In place of calculations or measurements, all entries below give a machine-learned model's estimate of what the named method would yield. Some random noise has been added.

ML-predicted HSE06 pairing energy (energy released on pairing) for neutral pair from neutral constituents for the (Re_Ge + Li_Ge) complex in α-germanium: about 1.7 eV.
The ML-predicted HSE06 result for the binding energy for neutral defects (isolated defects minus complex) of Ni at a substitutional site next to C at a substitutional site in α-Ge is 0.25 eV.
ML-predicted HSE06 interstitial detachment energy (cost of moving the added interstitial far from the cluster, all species neutral) for the vacancy-centred SiV cluster in α-germanium with Cr at an interstitial site attached: 4.0 eV.
[ML-predicted HSE06] The binding energy for neutral pair from neutral constituents (positive = bound) for the Ta interstitial adjacent to the Pd interstitial in zinc-blende SiGe (ordered alloy phase) is 1.05 eV.
For the defect in diamond-cubic germanium made by adding an extra H atom between lattice sites to the vacancy-centred SV cluster, the ML-predicted HSE06 interstitial binding energy (relative to the existing neutral cluster and a distant neutral interstitial, positive if bound) is 2.18 eV.
The interstitial detachment energy (cost of moving the added interstitial far from the cluster, all species neutral) obtained with ML-predicted HSE06 for a single Au interstitial attached to the N2V cluster in diamond cubic Si (Fd-3m) is about 4.34 eV.
If you need the binding energy E_b for neutral defects (> 0 is attractive) for the Li-Li pair (Liᵢ–Liᵢ) in diamond-cubic Ge (Fd3̄m), ML-predicted HSE06 gives 0.7 eV.
